Machine-learning estimates for known or invented materials (not calculations).

Task: estimate the ML model of the study of adsorption in HSE06 (starting from r2SCAN's structures) result for a MnCo3Ge(0001) slab [R3m].
Answer: H adsorption energy (HSE06) -0.55 eV

Task: estimate the ML model of the study of adsorption in HSE06 (starting from r2SCAN+rVV10's structures) result for the (102) surface of Y4Mn24Ga4Fe15Ge5 [P21/m].
Answer: S adsorption energy (HSE06) -2.88 eV

Q: What does ML-r2SCAN meta-GGA give for a Nd3Ag4Sn4(121) slab [Immm]?
A: The H2O adsorption energy (r2SCAN) is -0.91 eV.

Task: estimate the ML-r2SCAN meta-GGA result for a Ni12B3P(110) slab [P1].
Answer: fluorine adsorption energy calculated with the r²SCAN functional -1.01 eV

Q: What does ML-RPBE give for the (112) surface of Ho3Cu2Sn3 [Cmcm]?
A: The ΔE_ads(CO) at the RPBE level is -1.18 eV.

Task: estimate the ML-RPBE result for a Hf5TiN6(10-1) slab [C2/m].
Answer: E_ad of O using RPBE -1.24 eV

Task: estimate the ML model of the study of adsorption in HSE06 (starting from r2SCAN's structures) result for a Na2Ca2Sn9Te12S(11-20) slab [P3m1].
Answer: ΔE_ads(CO) at the HSE06 level -0.26 eV

Q: What does ML-RPBE give for the (110) surface of Sr2Ni7H6PdRh [Pmm2]?
A: The ΔE_ads(CO) at the RPBE level is -1.80 eV.

Q: What does ML-BEEF-vdW, on RPBE's structures give for a ScW2Mn9(211) slab [C2]?
A: The adsorption energy ΔE_O calculated with the BEEF-vdW functional is -2.23 eV.

Q: What does an ML model of the study of adsorption in HSE06 (starting from r2SCAN's structures) give for the (0001) surface of Sc5Zn9Pd20Au6 [R-3m]?
A: The S adsorption energy (HSE06) is -0.30 eV.

Q: What does an ML model of the study of adsorption in HSE06 (starting from r2SCAN's structures) give for a Ba2NdN2(0001) slab [P-3m1]?
A: The ΔE_ads(OH) at the HSE06 level is -1.94 eV.

Q: What does ML-RPBE give for the (001) surface of La2Hf6FeCo3Rh4 [C2/m]?
A: The ΔE_ads(OH) at the RPBE level is -1.55 eV.

Q: What does an ML model of the study of adsorption in HSE06 (starting from r2SCAN's structures) give for a TiMo5C6(10-1) slab [C2/m]?
A: The O adsorption energy (HSE06) is 0.30 eV.

Task: estimate the ML model of the study of adsorption in HSE06 (starting from r2SCAN's structures) result for the (110) surface of Ca2RhH6 [Fm-3m].
Answer: H adsorption energy (HSE06) -0.17 eV

Q: What does an ML model of the study of adsorption in HSE06+D4 (starting from r2SCAN's structures) give for a Ni3Ge4(010) slab [C2/m]?
A: The CO adsorption energy (HSE06+D4) is -1.37 eV.

Q: What does ML-RPBE give for the (111) surface of Ca5ZnPb3 [P4/mmm]?
A: The E_ad of O using RPBE is -1.53 eV.

Q: What does ML-r2SCAN meta-GGA give for a Sc2PtCu(110) slab [Fm-3m]?
A: The hydrogen adsorption energy calculated with the r²SCAN functional is -0.80 eV.

Task: estimate the ML-r2SCAN meta-GGA result for an Y3ScGe2C(001) slab [Immm].
Answer: hydrogen adsorption energy calculated with the r²SCAN functional -0.21 eV

Q: What does ML-RPBE give for the (120) surface of Co2GaAs [Pmn21]?
A: The ΔE_ads(CO) at the RPBE level is -1.67 eV.

Task: estimate the ML model of the study of adsorption in HSE06+D4 (starting from r2SCAN's structures) result for a MnCo5Si3(0001) slab [P-31m].
Answer: OH adsorption energy (HSE06+D4) -0.56 eV

Q: What does ML-RPBE give for a TiWSi(210) slab [Pnma]?
A: The E_ad of H using RPBE is -0.86 eV.

Task: estimate the ML-RPBE result for a PdTe5(0001) slab [P-3m1].
Answer: ΔE_ads(CH3) at the RPBE level 1.33 eV

Q: What does ML-r2SCAN meta-GGA give for an InGaO3(10-14) slab [R-3c]?
A: The NH3 adsorption energy (r2SCAN) is -1.31 eV.

Q: What does an ML model of the study of adsorption in HSE06 (starting from r2SCAN's structures) give for a Si2As2O7(01-12) slab [P-3]?
A: The ΔE_ads(CO) at the HSE06 level is -0.25 eV.

Q: What does an ML model of the study of adsorption in HSE06+D4 (starting from r2SCAN's structures) give for a La4Cu3SnO8(01-12) slab [P-3m1]?
A: The S adsorption energy (HSE06+D4) is -1.02 eV.

Task: estimate the ML model of the study of adsorption in HSE06+D4 (starting from r2SCAN's structures) result for an YNiSn2(211) slab [F-43m].
Answer: F adsorption energy (HSE06+D4) -2.11 eV

Q: What does ML-r2SCAN meta-GGA give for the (10-10) surface of Y6Al2Te2C3 [P-62c]?
A: The CO adsorption energy (r2SCAN) is -1.86 eV.

Task: estimate the ML-RPBE result for the (0001) surface of N4Rh9Si5 [R-3m].
Answer: ΔE_ads(CO) at the RPBE level -0.95 eV

Task: estimate the ML model of the study of adsorption in HSE06 (starting from r2SCAN's structures) result for a TiGe(210) slab [Pnma].
Answer: H adsorption energy (HSE06) -0.07 eV

Q: What does an ML model of the study of adsorption in HSE06 (starting from r2SCAN's structures) give for the (101) surface of EuLu2O4 [Pnma]?
A: The H adsorption energy (HSE06) is -0.81 eV.

Task: estimate the ML-r2SCAN meta-GGA result for a W3IrC2(10-12) slab [P-6m2].
Answer: oxygen adsorption energy calculated with the r²SCAN functional -1.91 eV

Task: estimate the ML model of the study of adsorption in HSE06+D4 (starting from r2SCAN+rVV10's structures) result for a RbSb2S4(01-1) slab [P-1].
Answer: O adsorption energy (HSE06+D4) 1.67 eV